Estimated by a model fitted to DFT

| Crystal | Space group | System | Method | Remark | Result |
|---|---|---|---|---|---|
| baddeleyite-type hafnium(IV) oxide | - | Ca–Fe complex (Ca_Hf–Fe_i) | ML-predicted DFT-HSE06 | shallow levels aren't counted | transition level below conduction band (+2/+1) 4.54 eV |
| 3C-carborundum | F-43m, #216 | F–Ti complex (F_Si–Ti_C) | ML-DFT-HSE06 | - | binding energy (positive if they attract) (between neutral defects) 2.92 eV |